{"formula": "NiZr4Hf", "sg": "P4/mmm, no. 123", "xc": "ML-r²SCAN", "absorption of a small sphere in water (700 to 1350 nm) [μm²/μm³]": 4.0}
{"formula": "Hf3Ge2", "sg": "P4/mbm, no. 127", "xc": "ML-r²SCAN", "absorption of a small sphere in water (700 to 1350 nm) [μm²/μm³]": 6.2}
{"formula": "NiHf6Ge2", "sg": "P-62m, no. 189", "xc": "ML-r²SCAN", "absorption of a small sphere in water (700 to 1350 nm) [μm²/μm³]": 5.1}
{"formula": "Pt4SbP2", "sg": "Cmcm", "xc": "ML-r²SCAN", "absorption of a small sphere in water (700 to 1350 nm) [μm²/μm³]": 4.6}
{"formula": "Ni3GaVAl", "sg": "P4/mmm, no. 123", "xc": "ML-r²SCAN", "absorption of a small sphere in water (700 to 1350 nm) [μm²/μm³]": 6.8}
{"formula": "ZrPd4Co", "sg": "C2/m", "xc": "ML-r²SCAN", "absorption of a small sphere in water (700 to 1350 nm) [μm²/μm³]": 4.6}
{"formula": "AlRh2Zr", "sg": "Fm-3m, no. 225", "xc": "ML-r²SCAN", "absorption of a small sphere in water (700 to 1350 nm) [μm²/μm³]": 6.8}
{"formula": "RuSn29Ni24Nb18Ti6", "sg": "R-3m, no. 166", "xc": "ML-r²SCAN", "absorption of a small sphere in water (700 to 1350 nm) [μm²/μm³]": 3.7}
{"formula": "Ti4Nb4Zn", "sg": "I4/mmm", "xc": "ML-r²SCAN", "absorption of a small sphere in water (700 to 1350 nm) [μm²/μm³]": 3.7}
{"formula": "MgSi6Sn", "sg": "P4/mmm, no. 123", "xc": "ML-r²SCAN", "absorption of a small sphere in water (700 to 1350 nm) [μm²/μm³]": 2.3}
{"formula": "Ta3V2Ti", "sg": "Cmmm", "xc": "ML-r²SCAN", "absorption of a small sphere in water (700 to 1350 nm) [μm²/μm³]": 4.7}
{"formula": "Sc6Ge2Sb4Ru3Rh3", "sg": "P-4m2", "xc": "ML-r²SCAN", "absorption of a small sphere in water (700 to 1350 nm) [μm²/μm³]": 5.1}
{"formula": "Rh3MgY2Si4", "sg": "P-4m2, no. 115", "xc": "ML-r²SCAN", "absorption of a small sphere in water (700 to 1350 nm) [μm²/μm³]": 5.8}
{"formula": "AlPtZn11", "sg": "C2/m", "xc": "ML-r²SCAN", "absorption of a small sphere in water (700 to 1350 nm) [μm²/μm³]": 2.3}
{"formula": "RuNb3N", "sg": "Pnma, no. 62", "xc": "ML-r²SCAN", "absorption of a small sphere in water (700 to 1350 nm) [μm²/μm³]": 3.6}
{"formula": "Ba7Ca8YP16Pd14Pt2", "sg": "Amm2, no. 38", "xc": "ML-r²SCAN", "absorption of a small sphere in water (700 to 1350 nm) [μm²/μm³]": 8.2}
{"formula": "Ga3InRu4Sr2", "sg": "P-4m2, no. 115", "xc": "ML-r²SCAN", "absorption of a small sphere in water (700 to 1350 nm) [μm²/μm³]": 4.9}
{"formula": "CuNiZr2", "sg": "I4/mmm, no. 139", "xc": "ML-r²SCAN", "absorption of a small sphere in water (700 to 1350 nm) [μm²/μm³]": 5.2}
{"formula": "Mg4GaCo2Zr", "sg": "I4/mmm, no. 139", "xc": "ML-r²SCAN", "absorption of a small sphere in water (700 to 1350 nm) [μm²/μm³]": 4.6}
{"formula": "Ni7MgP2", "sg": "I4/mmm, no. 139", "xc": "ML-r²SCAN", "absorption of a small sphere in water (700 to 1350 nm) [μm²/μm³]": 4.4}
{"formula": "Ga4Ni4Eu3", "sg": "I-43m, no. 217", "xc": "ML-r²SCAN", "absorption of a small sphere in water (700 to 1350 nm) [μm²/μm³]": 6.3}
{"formula": "Ga3Pd4Ca2Ge", "sg": "P-4m2, no. 115", "xc": "ML-r²SCAN", "absorption of a small sphere in water (700 to 1350 nm) [μm²/μm³]": 3.5}
{"formula": "neptunium disilicide", "sg": "I4_1/amd, no. 141", "xc": "ML-r²SCAN", "absorption of a small sphere in water (700 to 1350 nm) [μm²/μm³]": 4.4}
{"formula": "Pt5MgTe", "sg": "P4/mmm, no. 123", "xc": "ML-r²SCAN", "absorption of a small sphere in water (700 to 1350 nm) [μm²/μm³]": 2.4}